Estimated by a model fitted to DFT

The In_Hf-Te_O complex in monoclinic HfO2 was studied in ML-HSE06, where its binding energy (attraction positive) for In_Hf(-1) + Te_O(0) → In_Hf–Te_O(-1) equals 0.69 eV.